Properties predicted by machine learning for real and hypothetical materials:

At the ML-DFT-r2SCAN level, Au₃As₄ in C2/m shows a bulk modulus B0 of 77 GPa.
At the ML-DFT-r2SCAN level, Sn₃Cu₂Ba in P4/mmm shows a bulk modulus B0 of 58 GPa.
According to ML-r2SCAN+rVV10, SnGaSr₂N in P2₁/m has a bulk modulus B0 of 48.9 GPa.
According to ML-r2SCAN+rVV10, TlCs₃Se₃ in C2/m has a bulk modulus B0 of 15.6 GPa.
At the ML-r2SCAN+rVV10 level, RbCdCl3 in Pnma shows a bulk modulus B0 of 28.3 GPa.
At the ML-DFT-r2SCAN level, VK₂OF₅ in Cm shows a bulk modulus B0 of 24.2 GPa.
At the ML-DFT-r2SCAN level, In₁₂Sb₂PtRhS₂ in R3m shows a bulk modulus B0 of 58 GPa.
According to ML-DFT-r2SCAN, GaDy₃Te₂ in Immm has a bulk modulus B0 of 62 GPa.